Properties predicted by machine learning for real and hypothetical materials.

ML-DFT (r2SCAN) run on BaZr2Sc3Fe2O2 (P-1) finished: shear modulus = 38.9 GPa
ML-DFT (r2SCAN) run on Co2IrGa (F-43m) finished: shear modulus = 69 GPa
ML-DFT (r2SCAN) run on AcMn2Ge2 (I4/mmm) finished: shear modulus = 51 GPa
ML-DFT (r2SCAN) run on Zr2TiGeO8 (I41/amd) finished: shear modulus = 74 GPa
ML-r2SCAN+rVV10 run on Al6AsN5 (C2) finished: shear modulus = 103 GPa
ML-DFT (r2SCAN) run on Co14Zn12N13 (P1) finished: shear modulus = 53 GPa
ML-DFT (r2SCAN) run on Y3Ga3AlGe2 (P21/c) finished: shear modulus = 44.1 GPa
ML-r2SCAN+rVV10 run on YZrTeSe (P63/mmc) finished: shear modulus = 50 GPa
ML-DFT (r2SCAN) run on Y3CrS6 (Pnnm) finished: shear modulus = 50 GPa
ML-DFT (r2SCAN) run on ordered Ca2Te1.5Se1.5 (Cmce) finished: shear modulus = 21.3 GPa
ML-DFT (r2SCAN) run on YNi6Ge6 (I-4m2) finished: shear modulus = 59 GPa
ML-DFT (r2SCAN) run on Ag3YF6 (P21/c) finished: shear modulus = 8.8 GPa